a-La₀.₄₇W₀.₃₁Si₀.₂₂O₂.₀₇₅
functional: ML-r2SCAN
remark: a learned potential made the glass
static dielectric constant: 14.4

amorphous Hf49Al31Ta20 oxide
functional: ML-r2SCAN
remark: a learned potential made the glass
static dielectric constant: 15.9

a-SiAlBCaOxNy (Si:Al:B:Ca = 63:20:9:8, O:N = 84:16)
functional: ML-r2SCAN
remark: a learned potential made the glass
static dielectric constant: 5.84

a-B₀.₄₄C₀.₀₉N₀.₄₇ (density 1.925 g/cm³)
functional: ML-r2SCAN
remark: a learned potential made the glass
static dielectric constant: 5.52

a-SiCaAlOxNy (Si:Ca:Al = 88:9:3, O:N = 77:23)
functional: ML-r2SCAN
remark: a learned potential made the glass
static dielectric constant: 5.80

a-PAlOxNy (P:Al = 89:11, O:N = 55:45)
functional: ML-r2SCAN
remark: a learned potential made the glass
static dielectric constant: 6.31

a-Mo₀.₀₅As₀.₅₂Sb₀.₁₆Se₀.₂₇
functional: ML-r2SCAN
remark: a learned potential made the glass
static dielectric constant: 20.3

a-Nb₀.₆₂Si₀.₃₂Ge₀.₀₆O₂.₃₁
functional: ML-r2SCAN
remark: a learned potential made the glass
static dielectric constant: 12.4